Properties predicted by machine learning:

ML-HSE06 run on Ce7ZrO16 (P1, no. 1), Ce-site Ir (Ir_Ce) (remark: further charges may be stable) finished: ε(0/+1) − Ev = 1.5 eV
ML-r²SCAN with HSE06 band edges run on strontium molybdate (I4_1/a, no. 88), Sr-site Y (Y_Sr) (remark: further charges may be stable) finished: ε(0/+1) − Ev = 4.3 eV
ML-r²SCAN with HSE06 band edges run on LiMnPaS4 (Imma, no. 74), interstitial Ag (Ag_i) (remark: further charges may be stable) finished: ε(0/+1) − Ev = 1.8 eV
ML-HSE06 run on InAlSi2O6 (P1), O vacancy (remark: further charges may be stable) finished: ε(0/+1) − Ev = 1.4 eV
ML-r²SCAN+rVV10 with HSE06 band edges run on PdSe2O5 (C2/c, no. 15), O-site Sb (Sb_O) (remark: further charges may be stable) finished: ε(0/+1) − Ev = 1.2 eV
ML-DD-RSH-CAM run on Ba5O4S (Immm, no. 71), O vacancy (V_O) (remark: further charges may be stable) finished: ε(0/+1) − Ev = 3.9 eV
ML-HSE06 run on trirutile zinc tantalate, Zn-site Ag (Ag_Zn) (remark: further charges may be stable) finished: ε(0/+1) − Ev = 0.8 eV
ML-HSE06 run on Y3CuGeS7 (P63), As on Ge's site (remark: further charges may be stable) finished: ε(0/+1) − Ev = 1.7 eV